crystal  symmetry  functional  result
(010)-oriented monoclinic CaIn$_2$O$_2$ surface  Cm, No. 8  ML-LDA  specific surface energy 0.7 J m-2
orthorhombic In$_3$Ag$_3$PAu$_2$  Ama2, No. 40  ML-r²SCAN+rVV10  shear modulus μ 23 GPa